Surrogate-model predictions

With ML-HSE06, we obtain for the nearest-neighbour configuration of interstitial Co and Ge on the Ga sublattice in wurtzite GaN (P63mc) a defect-pair binding energy for Ge_Ga(+1) + Co_i(+1) → Ge_Ga–Co_i(+2) of -0.54 eV. With estimated HSE06, we obtain for the nearest-neighbour configuration of Cl at a site normally held by C and In on the Si sublattice in 4H-SiC a binding energy with the Fermi level at the valence band's top of 1.62 eV. Calculations on a single Co interstitial next to the C_i defect in HfO2 (Pca21) with ML-HSE06 yield an energy gain upon C_i(-2) + Co_i(-2) → C_i–Co_i(-4) of 0.48 eV. Calculations on a complex of Ga on the O site and an In atom occupying a Zn site in wurtzite ZnO with ML-HSE06 yield a binding energy (positive if they attract) (between neutral defects) of 2.37 eV. Calculations on Cr_int, q = 0 in zinc-blende InP with estimated r2SCAN yield a migration enthalpy of 0.8 eV. With estimated HSE06, we obtain for Te occupying one O site next to an extra Cu atom between lattice sites in θ-Al2O3 a binding energy of the +2 complex of 0.72 eV. With ML-r2SCAN, we obtain for C_As bound to a nearest-neighbour As vacancy in charge state 0 in GaAs (F-43m) (zinc-blende) a migration enthalpy of 2.45 eV. With surrogate HSE06, we obtain for a complex of a C atom occupying a Ga site and Ti replacing a Ga atom in beta-Ga2O3 a binding energy (positive if they attract) (Fermi level at mid-gap) of 0.07 eV.